compound & space group & system & functional & surface energy [J/m2] \\
\hline
tetragonal BaNiZn(1 1 2) & P4/nmm & - & ML-r2SCAN+rVV10 & 0.62 \\
orthorhombic Th6Ga7Fe3WAu16(0 0 1) & Cmm2 & - & ML-r2SCAN & 1.21 \\
orthorhombic NaCu2AsO4(1 1 0) & Pmn21 & - & ML-r2SCAN+rVV10 & 0.48 \\
monoclinic Ba2Li5Ag5Te3Se4(1 1 0) & Cm & - & ML-r2SCAN+rVV10 & 0.53 \\
triclinic CaScAlFe10Pt6(1 1 1) & P1 & - & ML-r2SCAN & 1.72 \\
monoclinic Sr2Ho3C6(0 0 1) & C2/m & - & ML-r2SCAN+rVV10 & 0.70 \\
hexagonal LaFe3N2(11-21) & P6/mmm & - & ML-PBEsol & 1.61 \\
orthorhombic GeMo2N4(1 0 0) & Fdd2 & - & ML-r2SCAN & 1.62 \\
Nb2Cu3Sb4 & P63/mmc & (10-10) surface & ML-r2SCAN & 0.88 \\
orthorhombic NiNb3(0 1 5) & Immm & - & ML-r2SCAN & 2.47 \\
hexagonal TiMoC2(21-30) & P63/mmc & - & ML-r2SCAN & 3.05 \\
hexagonal Mo2Ga2C(20-21) & P63/mmc & - & ML-r2SCAN & 1.79 \\